Compound; Space group; Case; Functional; Remark; (0/+1) level relative to the valence band maximum [eV]
rhombohedral InGeTe3; R-3; Br(Te) center; ML-HSE06 hybrid DFT; further charges may be stable; 1.11
cubic SrS; Fm-3m; Y(Sr) center; ML-HSE06 hybrid DFT; further charges may be stable; 3.45
Li6Pb2O7; P-1; Si on Li's site; ML-DD-RSH-CAM; further charges may be stable; 3.78
Al(IO3)3; P63; Cl on O's site; ML-HSE06 hybrid DFT; further charges may be stable; 2.85
AgCuZnSiSe4; I-4; Ru on Cu's site; ML-r2SCAN with HSE06 band edges; further charges may be stable; 0.75
rhombohedral TiSc2CaO6; R3; Fe(O) center; ML-r2SCAN with HSE06 band edges; further charges may be stable; 3.65
trigonal SnSeS; P3m1; H(i) center; ML-DD-RSH-CAM; further charges may be stable; 1.83
monoclinic Al3GaN4; Pm; Zn(Ga) center; ML-r2SCAN with HSE06 band edges; further charges may be stable; 0.37
tetragonal VYO4; I41/a; Cl(O) center; ML-r2SCAN with HSE06 band edges; further charges may be stable; 2.78
Cd3ZnTe4; P-43m; Te on Cd's site; ML-HSE06 hybrid DFT; further charges may be stable; 0.48
monoclinic MgSrSi2O6; C2/c; Sr(Mg) center; ML-DD-RSH-CAM; further charges may be stable; 2.27
rhombohedral Nb3TiO6; R-3; Cl(O) center; ML-HSE06 hybrid DFT; further charges may be stable; 1.06